These calculated values have been blurred a little, so none is exact

- wurtzite gallium(III) nitride, vacancy–S complex (V_Ga–S_N): approximate HSE06 (remark: S_N–v_Ga can rearrange into a lower defect) transition level above valence band (0/-1) 1.59 eV
- 4H-carborundum, Be–Al complex (Be_Si–Al_Si): approximate HSE06 binding energy (positive if they attract) (Al_Si(-1) + Be_Si(0) → Al_Si–Be_Si(-1)) 0.22 eV